triclinic Au3O7Sb (P-1) was studied in ML-DFT-r2SCAN, where its distance to the next valence band equals 0.12 eV.

monoclinic PdS3Tl (P2_1/c) was studied in ML-r2SCAN+rVV10, where its distance to the next valence band equals 0.01 eV.

C15Li11ClO (P-1) was studied in ML-r2SCAN+rVV10, where its distance to the next valence band equals 0.05 eV.

rhombohedral Br6CeGeRb (R32) was studied in ML-r2SCAN+rVV10, where its distance to the next valence band equals 0.62 eV.

cubic O4SrTl2 (Fd-3m) was studied in ML-DFT-r2SCAN, where its distance to the next valence band equals 0.00 eV.

Within ML-r2SCAN+rVV10, C5H6N3Br (P-1) is found to have a distance to the next valence band of 0.05 eV.

orthorhombic Fr2Sb3 (Fmmm) was studied in ML-r2SCAN+rVV10, where its distance to the next valence band equals 0.65 eV.

Within ML-r2SCAN+rVV10, triclinic C14H15N5Se (P-1) is found to have a distance to the next valence band of 0.04 eV.